crystal, space group, functional, ρ_calc [g/cm^3]
Ta2MnGe4N9, "P3m1, No. 156", ML-r²SCAN, 7.19
AuAgCu2, "P4/mmm, No. 123", ML-r²SCAN, 12.4
Zn2Rh4Mo, P-1, ML-r²SCAN, 11.0
ZnAuCuSc, "F-43m, No. 216", ML-r²SCAN, 9.7